Rough figures, taken from calculations and perturbed at random.

Method: approximate r2SCAN (VASP, relaxed); property: change in electron Schottky barrier height; structure: Se for Si in the film (site 19, with 7 Ti, 1 Ge and 1 Si as neighbours) at a contact of amorphous Ti0.50(Si,Ge)0.50 on Si0.5Ge0.5, wide sample 2; value: -0.1 eV.
In the approximate HSE description of B substituting for Mg paired with a H interstitial in rock-salt MgO, the charge-state transition level (0/2+) under the CBM is 2.94 eV.
Within the approximate r²SCAN approximation, the GB segregation energy at the energetically preferred site for Li in Ta at 650 K takes the value -1.2 eV.
For reference, the approximate HSE binding energy of the complex (energy cost of separating the pair) for Fermi level at the conduction band minimum for Cd substituting for Ga paired with Zn substituting for Ga in zinc-blende GaP is -0.5 eV.
Based on approximate r2SCAN+rVV10 with HSE06 band edges, the conduction band lineup (ZrMo2O8 measured from Sr2Nb2O7) for C2/c ZrMo2O8(001) on Cmc21 Sr2Nb2O7(010) is estimated at -0.4 eV.
Next is the TiAl(110) (P4/mmm)/HfC(100) (Fm-3m) interface, where approximate r2SCAN+rVV10 puts the interfacial work of separation at 2.43 J/m^2.
The binding energy of the complex (energy cost of separating the pair) for neutral defects for S substituting for O paired with an O self-interstitial in alpha-quartz SiO2 (P3221), according to approximate HSE, is 3.26 eV.
The binding energy of the complex (energy cost of separating the pair) for Fermi level in the middle of the gap that approximate HSE assigns to Sn on In's site next to W on In's site in InGaZnO4 (P2/m, an ordered alloy) (remark: Sn_In–W_In(+4) may not be converged; W_In(+3) may not be converged) is about -1.34 eV.
This section concerns Al on Hf's site next to N on O's site in monoclinic HfO2 (P21/c), whose charge-state transition level (2+/3+) referenced to the VBM in approximate HSE is about 1.28 eV.
For Ca in Cu at 550 K, we find the approximate r²SCAN GB segregation energy at the energetically preferred site to be -1.39 eV.
With exchange and correlation described by approximate r²SCAN, the binding energy of the complex (energy cost of separating the pair) for Vac_Zn[−] + Vac_Zn[0] → (Vac_Zn-Vac_Zn)[−] for a Zn vacancy defect paired with a Zn vacancy defect in wurtzite ZnO (remark: the host may rearrange around v_Zn–v_Zn(-1)) is -0.1 eV.
